Estimates for ideal, clean interfaces

When tetragonal BiOBr(001) with an orthorhombic PtGe(001) overlayer is calculated with ML-r2SCAN+rVV10 (remark: this method failed a lab check: work of separation), the interface separation energy is 0.3 J m⁻².